Surrogate-model predictions

Task: estimate the surrogate r2SCAN+rVV10 result for hexagonal Tc(10$\bar{1}$1)/hexagonal MoN(11$\bar{2}$0).
Answer: W$_{sep}$ 4.86 J m⁻²

Task: estimate the surrogate r2SCAN+rVV10 result for 3C-Ag(100)/cubic V$_{3}$Ge(100).
Answer: W$_{sep}$ 2.48 J m⁻²